Neural-network predictions for real and hypothetical materials (not calculations):

We ran ML-r2SCAN on Ti3NbAl2C2 (P3m1) and found that its shear modulus μ is 126 GPa.